Estimates, from a fitted model

Slide 4: Bi2 H7 K1 at a glance
ML-estimated direct gap: 3.0 electron volts
Slide 4: Ca1 O1 Se1 Zn1 at a glance
ML-estimated E_g: 3.3 eV
Slide 4: Rb3Nb2Br8.99Ir0.01 (P63/mmc, no. 194) at a glance
ML-estimated lattice constant a: 9.00 Å
Slide 4: Cs0.1Tl0.9Br at a glance
ML-estimated static permittivity: 20.2
Slide 4: Ag1 O7 Si2 Ta1 at a glance
ML-estimated volume per atom: 13.38 Å³
Slide 4: H6PdC4S6 (P21/c, no. 14) at a glance
ML-estimated E_g: 3.1 eV
Slide 4: Zr0.49Si0.51N at a glance
ML-estimated heat of formation: -1.25 eV atom⁻¹
Slide 4: EuCdSiS4 at a glance
ML-estimated E_g: 2.2 eV
Slide 4: Ga1.2As0.8Se3 (P61, no. 169) at a glance
ML-estimated E_g: 2.0 eV
Slide 4: Fe3 H6 O14 P1 Pb1 Se1 [R3m, no. 160] at a glance
ML-estimated volume per atom: 10.28 Å³
Slide 4: Mn0.588Fe2.2532B0.1438O4 at a glance
ML-estimated highest phonon frequency: 645 cm⁻¹
Slide 4: Ba3As3ClO10 at a glance
ML-estimated polycrystalline Poisson's ratio: 0.29
Slide 4: SrIn0.75Bi0.25BrO2 at a glance
ML-estimated compression modulus: 66 GPa
Slide 4: TbCo6Si4 at a glance
ML-estimated Debye temperature Θ_D: 506 kelvin
Slide 4: Al1 Cu1 H1 Mo1 O6 at a glance
ML-estimated E_g: 2.3 eV
Slide 4: Ba3 P2 Se8 Si1 at a glance
ML-estimated E_g: 2.3 eV